Properties predicted by machine learning for possibly hypothetical materials (not calculations):

Ga$_7$FeGe$_8$Br$_{24}$ in No. 63 by ML-HSE06 → predicted bandgap 1.84 eV
Ni$_4$Ga$_3$Al$_5$O$_{16}$ in No. 1 by ML-HSE06 → predicted bandgap 4.62 eV
HfTaTe$_4$ in No. 12 by ML-HSE06 with spin-orbit coupling → predicted bandgap 0.00 eV
BaCaMg$_2$S$_4$O$_{16}$ in No. 164 by an ML model of an optimally tuned hybrid with spin-orbit coupling → predicted bandgap 10.01 eV
Sr2Rh2Si2C in C2/m by ML-HSE06 → predicted bandgap 0.00 eV
CuNiIn$_2$Se$_4$ in No. 121 by ML-HSE06 → predicted bandgap 0.67 eV
Ca$_4$La$_8$Cu$_6$Ni$_2$Ru$_2$O$_{29}$ in No. 123 by ML-HSE06 → predicted bandgap 1.37 eV
Cs$_4$FeRuO$_6$ in No. 2 by ML-HSE06 → predicted bandgap 2.18 eV
Y$_2$U$_2$Mn$_2$W$_3$S$_3$O$_4$ in No. 139 by ML-HSE06 → predicted bandgap 0.00 eV
Cu$_{24}$Zn$_8$Te$_{31}$S in No. 160 by ML-HSEsol → predicted bandgap 0.00 eV
K$_4$Y$_3$PuO$_8$ in No. 166 by ML-HSE06 → predicted bandgap 2.72 eV
PtSn$_{11}$S$_{24}$ in No. 148 by ML-HSE06+D3 → predicted bandgap 1.94 eV
NaPr$_2$Ag$_3$O$_5$ in No. 63 by ML-HSE06 (remark: 4f levels left out) → predicted bandgap 2.78 eV
Mg3Ag3S3I5Cl6 in Pmma by ML-HSE06 → predicted bandgap 2.10 eV
YAsSe$_3$ in No. 62 by ML-HSE06+D3 → predicted bandgap 1.01 eV
Sr$_{12}$NbV$_2$Se$_{18}$O$_3$ in No. 2 by ML-HSE06 → predicted bandgap 0.99 eV
KBeCr3Ir2S10 in Cm, no. 8 by ML-HSE06 → predicted bandgap 1.63 eV
Sr$_3$Ca$_2$Mg$_3$S$_8$ in No. 1 by ML-G0W0 with spin-orbit coupling → predicted bandgap 4.53 eV
SrMg$_2$(PO$_4$)$_2$ in No. 14 by ML-HSE06 → predicted bandgap 6.86 eV
Ir4Sc(OH)10F9·2H2O in P1 by ML-HSE06 → predicted bandgap 1.88 eV
Ba$_2$SrCoFe$_2$F$_{14}$ in No. 15 by ML-HSE06 → predicted bandgap 3.45 eV
Ga$_{12}$H$_{30}$N$_2$O$_{14}$ in No. 5 by ML-HSE06 → predicted bandgap 4.97 eV
Cu$_6$Pd$_2$SiS$_9$ in No. 5 by ML-HSE06 → predicted bandgap 0.00 eV
Cu$_2$MgBiTe$_4$ in No. 111 by ML-HSE06 → predicted bandgap 0.00 eV
Be$_6$AlPO$_4$N$_4$ in No. 31 by ML-GW (G₀W₀@r2SCAN) → predicted bandgap 7.81 eV
Cs$_2$RbVBr$_6$ in No. 225 by ML-HSE06 → predicted bandgap 2.83 eV
Hf2CoSe4 in C2/m by ML-HSE06 → predicted bandgap 0.00 eV
Mg$_3$Cr$_4$O$_{12}$ in No. 215 by ML-HSE06 → predicted bandgap 2.07 eV
YCaInBi$_2$ in No. 160 by ML-HSE06+D3 → predicted bandgap 0.00 eV
LiSnAsS in No. 29 by ML-HSE06 → predicted bandgap 2.00 eV
(VO)$_2$(SO$_4$)$_2$·H$_2$O in No. 2 by ML-HSE06 → predicted bandgap 3.17 eV
Cr$_2$GeO$_4$ in No. 70 by ML-GW (G₀W₀@r2SCAN) → predicted bandgap 3.38 eV